Estimated by a model fitted to DFT

{"compound": "cubic gallium arsenide", "system": "Cl(As)–Mg(Ga)", "method": "ML-HSE06", "complex binding energy for (Cl(As)-Mg(Ga)) (q = -1) formed from Cl(As) (q = 0) + Mg(Ga) (q = -1) (positive = bound) [eV]": 0.76}
{"compound": "zinc-blende aluminum arsenide", "space_group": "F-43m", "system": "arsenic-vacancy-assisted migration of arsenic-site oxygen, q = +2", "method": "ML-predicted r2SCAN", "migration barrier [eV]": 2.55}
{"compound": "cubic Y2O3", "space_group": "Ia-3", "system": "Al on Y's site next to interstitial Cl", "method": "ML-predicted HSE06", "remark": "shallow levels aren't counted", "(1-/2-) double acceptor level above the valence band [eV]": 5.66}
{"compound": "orthorhombic disilicon dinitride oxide", "space_group": "Cmc2_1", "system": "interstitial manganese (Mn(i)) diffusion, q = +1", "method": "ML-estimated r2SCAN", "migration barrier [eV]": 0.31}
{"compound": "beta-gallium oxide", "system": "As(Ga)–In(Ga)", "method": "ML-HSE06", "remark": "shallow levels aren't counted", "(2+/0) transition level above the valence band [eV]": 2.89}
{"compound": "HZO", "space_group": "Pc", "system": "Na(Hf)–Si(Hf), an ordered alloy", "method": "ML-predicted HSE06", "remark": "shallow levels aren't counted", "(1-/3-) transition level above the valence band [eV]": 1.81}
{"compound": "3C-SiC", "space_group": "F-43m", "system": "B on Si's site next to interstitial Ni", "method": "ML-estimated HSE06", "remark": "shallow levels aren't counted", "(0/1-) acceptor level above the valence band [eV]": 1.79}
{"compound": "rock-salt zirconium nitride", "space_group": "Fm-3m", "system": "nitrogen-vacancy-assisted migration of nitrogen-site gallium", "method": "ML-predicted r2SCAN", "migration barrier [eV]": 3.9}
{"compound": "h-boron nitride", "space_group": "P6_3/mmc", "system": "W(B)–Y(B)", "method": "surrogate HSE06", "remark": "shallow levels aren't counted", "(0/1-) acceptor level above the valence band [eV]": 4.58}
{"compound": "cubic scandium oxide", "space_group": "Ia-3", "system": "Be(Sc)–Be(i)", "method": "ML-estimated HSE06", "complex binding energy for (Be(Sc)-Be(i)) (q = +1) formed from Be(Sc) (q = -1) + Be(i) (q = +2) (positive = bound) [eV]": 1.75}
{"compound": "zinc-blende ZnS", "space_group": "F-43m", "system": "interstitial tin (Sn(i)) diffusion, q = +2", "method": "estimated HSE06", "migration barrier [eV]": 1.05}
{"compound": "θ-alumina", "space_group": "C2/m", "system": "aluminum-vacancy-assisted migration of aluminum-site barium, q = -4", "method": "surrogate r2SCAN", "migration barrier [eV]": 3.04}
{"compound": "diamond-cubic germanium", "system": "Cl(Ge)–Cu(i)", "method": "ML-predicted HSE06", "complex binding energy for (Cl(Ge)-Cu(i)) (q = +1) formed from Cl(Ge) (q = 0) + Cu(i) (q = +1) (positive = bound) [eV]": 0.76}
{"compound": "zinc-blende gallium phosphide", "space_group": "F-43m", "system": "interstitial manganese (Mn(i)) diffusion, q = +2", "method": "estimated HSE06", "migration barrier [eV]": 0.92}
{"compound": "IGZO", "space_group": "P2/m", "system": "Zn(In)–V(In), an ordered alloy", "method": "surrogate HSE06", "complex binding energy for neutral defects (positive = bound) [eV]": 0.87}
{"compound": "carbon", "space_group": "Fd-3m", "system": "N(C)–Fe(i)", "method": "ML-HSE06", "complex binding energy for (N(C)-Fe(i)) (q = 0) formed from N(C) (q = 0) + Fe(i) (q = 0) (positive = bound) [eV]": 2.81}